# Machine-learning estimates for real and hypothetical materials (not first-principles results)

Formula & Space group & Theory & Mean κ$_{lat}$ at room temperature with no phonon–isotope scattering (r2SCAN phonon BTE) [W m-1 K-1] \\
\hline
CaB$_2$S$_4$ & No. 14 & ML-r2SCAN meta-GGA & 2.1 \\